Q: What does ML-r2SCAN give for Ba2Ca3Mn15Au30 (Pm)?
A: The imaginary dielectric function ε2 (interband only) at 0.5 eV is 83.

Q: What does ML-r2SCAN give for orthorhombic Cd2PtCa2 (Immm, No. 71)?
A: The Young's modulus of elasticity is 55 GPa.

Q: What does ML-r2SCAN shifted to the HSE06 gap give for monoclinic cadmium chromium selenide (C2/m, No. 12)?
A: The static refractive index n(0) is 3.3.

Q: What does ML-r2SCAN+rVV10 give for triclinic AlGaZnGeP4 (P-1, No. 2)?
A: The vibrational free energy at 298 K is 13 meV atom⁻¹.

Task: estimate the ML-r2SCAN result for Sr3Al (I4/mmm).
Answer: interband ε2 averaged over 800–2500 nm 29

Task: estimate the ML-r2SCAN shifted to the HSE06 gap + SOC result for monoclinic Ba3Bi2P4O16 (C2/c, No. 15).
Answer: nc(589 nm) 1.9

Task: estimate the ML-r2SCAN result for LiSr4Sb3O12 (Im-3m).
Answer: integrated intensity of the strongest infrared absorption band 3854 km/mol

Task: estimate the ML-r2SCAN+rVV10 result for P4/nmm BaHBr(001) deposited on Fm-3m LaTe(100).
Answer: minimum distance across the interface d_min 3.1 Å

Q: What does ML-r2SCAN give for orthorhombic Be7SiH16 (Pnma, No. 62)?
A: The polaronic binding energy of a conduction electron is 167 meV.

Task: estimate the ML-r2SCAN result for clathrate-I Zn3Ba4Ge20.
Answer: mass density 5.8 g/cm^3

Q: What does ML-r2SCAN give for Cd2TeO5 (P21/c)?
A: The density of states effective mass for electrons is 0.26 mₑ.

Q: What does ML-r2SCAN give for triclinic Rh3Pt4Pd9Ni6Co2 (P1, No. 1)?
A: The DOS at the Fermi level is 0.9 per eV per atom.